# Properties predicted by machine learning

* hexagonal MoSe₂ (space group P6₃/mmc), neodymium on the molybdenum site: ML-r²SCAN+rVV10 with HSE06 band edges (remark: further charges may be stable; 4f levels left out) (0/-1) charge transition level below the CBM 1.1 eV
* orthorhombic CdZn₄Se₄S (space group Imm2), lithium on the zinc site: ML-HSE06 (remark: further charges may be stable) (0/-1) charge transition level below the CBM 2.2 eV
* triclinic Y₆AgGe₂S₁₄ (space group P1), germanium vacancy: ML-DD-RSH-CAM (remark: further charges may be stable) (0/-1) charge transition level below the CBM 0.5 eV
* trigonal NiO₂ (space group P3̄m1), manganese on the nickel site: ML-HSE06 (remark: further charges may be stable) (0/-1) charge transition level below the CBM 0.6 eV
* tetragonal AgCdAlSe₃ (space group I4/mmm), magnesium on the aluminum site: ML-DD-RSH-CAM (remark: further charges may be stable) (0/-1) charge transition level below the CBM 1.1 eV
* CaAl2P2Te (space group R3m), C on P's site: ML-r²SCAN with HSE06 band edges (remark: further charges may be stable) (0/-1) charge transition level below the CBM 1.3 eV
* tetragonal CaCdTe₂ (space group P4̄m2), cadmium antisite on the tellurium site: ML-HSE06 (remark: further charges may be stable) (0/-1) charge transition level below the CBM 0.3 eV
* orthorhombic YBO₂Se (space group Cmc2₁), ruthenium on the boron site: ML-r²SCAN with HSE06 band edges (remark: further charges may be stable) (0/-1) charge transition level below the CBM 1.6 eV
* tetragonal Cu₂MgSnTe₄ (space group I4̄2m), yttrium on the magnesium site: ML-r²SCAN+rVV10 with HSE06 band edges (remark: further charges may be stable) (0/-1) charge transition level below the CBM 0.0 eV
* trigonal ZnHfP₂ (space group P3m1), cobalt on the hafnium site: ML-r²SCAN with HSE06 band edges (remark: further charges may be stable) (0/-1) charge transition level below the CBM 1.1 eV
* ZnV2O6 (space group Pbcn), Li on Zn's site: ML-HSE06 (remark: further charges may be stable) (0/-1) charge transition level below the CBM 2.8 eV
* orthorhombic LaGaO₃ (space group Pnma), nitrogen on the oxygen site: ML-HSE06 (remark: further charges may be stable) (0/-1) charge transition level below the CBM 3.4 eV